Q: What does ML-r2SCAN with HSE06 band edges give for a Nb-for-Zr substitution in monoclinic lanthanum zirconate in C2/m, No. 12 (remark: further charges may be stable)?
A: The (+/0) thermodynamic transition level above the valence band edge is 4.6 eV.

Q: What does ML-r2SCAN give for orthorhombic Re5Mg2Ge3 in Ibam, No. 72?
A: The estimated bandgap is 0.0 eV.

Task: estimate the ML-HSE06 result for monoclinic InMnBr2Cl in P21/m, No. 11.
Answer: estimated bandgap 3.7 eV

Task: estimate the ML-r2SCAN result for orthorhombic Pd3Ni in Pnma, No. 62.
Answer: unscreened plasma frequency 4.6 eV

Task: estimate the ML-r2SCAN+rVV10 result for orthorhombic ReYSrK3Br6Cl6 in Imm2, No. 44.
Answer: ΔEf -1.9 eV per atom

Q: What does ML-r2SCAN+rVV10 give for rhombohedral ordered Na0.5Li0.5GeCl3 in R3, No. 146?
A: The hole effective mass is 1.7 mₑ.

Task: estimate the ML-r2SCAN+rVV10 result for a neutral vacant Pt site in orthorhombic CuPd3Pt4 in Pmm2, No. 25 (Pt-rich).
Answer: ΔEf 1.0 eV

Q: What does ML-r2SCAN give for the (11-2) surface of TbHf2Ti3O11 in Cm (from the bulk band edges) (remark: 4f levels left out)?
A: The valence band maximum below the vacuum level is 3.8 eV.

Q: What does ML-r2SCAN give for the iron–silicon anti-site defect pair in tetragonal Fe2YSi2 in I4/mmm, No. 139 (charge: 0)?
A: The E_f (close antisite pair) is 2.4 eV.

Task: estimate the ML-r2SCAN+rVV10 result for SnTe (100) on top of RbO (001), lattice match 2 (remark: this method failed a lab check).
Answer: ideal work of separation 0.4 J m-2

Task: estimate the ML-r2SCAN+rVV10 result for RbPtPaSe3 in P-1 (remark: without LO-TO splitting).
Answer: highest Γ-point phonon frequency 231 cm^-1

Q: What does ML-r2SCAN give for NaGa4Te2H2Pd19 in Pm?
A: The modulus of rigidity (G) is 40 GPa.

Task: estimate the ML-HSE06 result for rhombohedral Sn4CdTe5 in R-3m, No. 166.
Answer: estimated bandgap 0.0 eV

Task: estimate the ML-r2SCAN result for rhombohedral Os4TiMgSc4 in R3, No. 146.
Answer: K0 147 GPa

Q: What does ML-r2SCAN give for cubic RhHfSb in F-43m, No. 216?
A: The total (electronic + ionic) dielectric constant is 20.

Task: estimate the ML-PBEsol result for tetragonal RuMn3 in P4/mmm, No. 123.
Answer: K0 234 GPa

Q: What does ML-HSE06 give for a vacant Hf site in monoclinic ordered Hf0.5Zr0.5O2 in P21, No. 4 (remark: further charges may be stable)?
A: The (0/-) thermodynamic transition level above the valence band edge is 1.5 eV.

Task: estimate the ML-r2SCAN result for triclinic Hg2GaMg2Ge4P9 in P-1, No. 2.
Answer: ε_inf 11

Q: What does ML-HSE06 + SOC give for ZnSe/Al0.3125Ga0.6875As on GaAs(110) (remark: this method failed a lab check)?
A: The valence band offset ΔEv (positive if lower in Al0.3125Ga0.6875As) is -0.8 eV.

Task: estimate the ML-r2SCAN+rVV10 result for the hexagonal Rh3RbTe3 (10-10) surface in P63/m, No. 176.
Answer: workfunction 3.2 eV

Task: estimate the ML-r2SCAN+rVV10 result for TaSe2/1L PtS2.
Answer: energy per unit area to separate the interface into unrelaxed slabs 0.3 J m-2

Q: What does ML-HSE06 give for the triclinic VNa5O5 (100) surface in P-1, No. 2 (from the bulk band edges)?
A: The valence band maximum below the vacuum level is 4.6 eV.

Task: estimate the ML-HSE06 result for a Ba-on-Si antisite in cubic Ti2Ba2Si3O12 in P213, No. 198 (remark: further charges may be stable).
Answer: (0/-) thermodynamic transition level above the valence band edge 1.7 eV

Q: What does ML-r2SCAN+rVV10 give for Zr2In2RhO in Pmma?
A: The estimated bandgap is 0.0 eV.

Task: estimate the ML-r2SCAN+rVV10 result for the monoclinic PdSeS (210) surface in P21/c, No. 14.
Answer: valence band maximum below the vacuum level 5.3 eV

Q: What does ML-r2SCAN give for orthorhombic MnSrGeO5 in Cmce, No. 64?
A: The total (electronic + ionic) dielectric constant is 14.

Task: estimate the ML-r2SCAN+rVV10 result for Os (0001) deposited on Nb2C (0001) (anti-CdI2 structure) (remark: this method failed a lab check).
Answer: ideal work of separation 6.2 J m-2

Task: estimate the ML-HSE06 + SOC result for the interface of InP with In0.4375Al0.125Ga0.4375As0.5P0.5 on a (001) In0.5Al0.5As substrate (remark: this method failed a lab check).
Answer: conduction band offset ΔEc (positive if lower in InP) 0.1 eV

Task: estimate the ML-r2SCAN+rVV10 result for BeTe (110) on top of V3Ge (100) (remark: this method failed a lab check).
Answer: ideal work of separation 1.8 J m-2

Q: What does ML-r2SCAN+rVV10 with HSE06 band edges give for Cu3Au (100) on B6P (10-11) (remark: this method failed a lab check)?
A: The n-SBH is 1.7 eV.

Q: What does ML-r2SCAN give for hexagonal Cd3SiIn2 in P63/mmc, No. 194?
A: The K0 is 51 GPa.

Q: What does an ML model of the study of adsorption in HSE06+D4 (starting from r2SCAN's structures) give for the orthorhombic Ni2PdSr2 (103) surface in Immm, No. 71?
A: The HSE06+D4 adsorption energy of oxygen is -1.4 eV.